* amorphous Fe71P12Ge13Co4: ML-r²SCAN (remark: a learned potential made the glass) formation energy 0.0 eV per atom
* amorphous La₀.₁As₀.₂₆Te₀.₅₂Se₀.₁₂: ML-r2SCAN+rVV10 (remark: a learned potential made the glass) formation energy -0.2 eV per atom